Note: every value here is a machine-learned estimate of the named method's result; none was calculated or measured. Some random noise has been added.

Evaluating the dopant segregation energy (positive if the dopant prefers the semiconductor interior to every interface site) for Te at a site normally held by Si at the interface between platinum (fcc) and silicon(111) (remark: an idealized interface) with surrogate r2SCAN meta-GGA gives -1.84 eV.
For a system consisting of the Sc(Si)-Ti(i) complex in silicon (Si), the surrogate HSE06 hybrid DFT association energy for neutral pair from neutral constituents (positive = bound) is 1.66 eV.
Checked the surrogate r2SCAN meta-GGA segregation energy per dopant atom for iridium (fcc) on silicon(001) with substitutional Se on the Si site at the interface (remark: an idealized interface) and got -2.0 eV.
Question: For the complex formed when an interstitial Li atom joins a cluster of one Al substituted next to a vacancy in Ge (germanium), what is the attachment energy (one extra neutral interstitial joining a neutral cluster, positive if bound) in surrogate HSE06 hybrid DFT? Answer: about 1.4 eV.
The table lists the surrogate HSE06 hybrid DFT binding energy (positive if they attract) (between neutral defects) for a defect pair of zinc at an interstitial site and a chromium atom occupying a germanium lattice site in zinc-blende SiGe (F-43m, #216, atomically ordered alloy) as 2.20 eV.
For reference, the surrogate r2SCAN meta-GGA interfacial dopant segregation energy for CaGe on silicon(110) with one Sb atom in place of a host Si atom at the interface (remark: an idealized interface) is -1.5 eV.
The value we adopt for the surrogate r2SCAN+rVV10 film-substrate work of separation (including relaxation, with the impurity remaining on the surface where it is more stable) of the sodium(110)/corundum-type alumina(0001) stack with a sheet density of 6.1e14 S atoms per cm² between the layers (remark: this method failed a lab check: a work of adhesion's change between two substrates) is 1.94 J m⁻².
The predicted total complex binding energy (summed formation energies of the neutral constituents minus that of the neutral cluster) for a monovacancy with three As and one Ga substituted in its first shell in Ge, using surrogate HSE06 hybrid DFT, is 5.5 eV.
Going by surrogate HSE06 hybrid DFT, the interstitial detachment energy (cost of moving the added interstitial far from the cluster, all species neutral) for the Na interstitial added to the AlV complex in diamond-cubic Ge (Fd-3m) should be 1.3 eV.
At the surrogate HSE06 hybrid DFT level, the binding energy (positive if they attract) (between neutral defects) for the C<sub>i</sub>–Cl<sub>i</sub> complex in rutile TiO<sub>2</sub> is 0.8 eV.
Q: What is the surrogate HSE06 hybrid DFT binding energy E_b (positive if bound) for neutral defects for a Bi-for-S substitution paired with a H-for-S substitution (Bi_S–H_S) in cubic zinc sulphide? A: 1.2 eV.
The entry for the interface between copper(001) and magnesium diboride (10-11) containing F at a dose of 6.2e14 cm^-2 (remark: this method has passed no lab check, and failed one on pairs that react) records the surrogate r2SCAN+rVV10 work of separation as 0.68 J m⁻².
[surrogate r2SCAN meta-GGA] The segregation energy (minimum dopant energy over interface sites minus its energy within the semiconductor) for one Na atom in an interstitial position at the interface between palladium monotelluride and silicon(111) (remark: an idealized interface) is -3.0 eV.
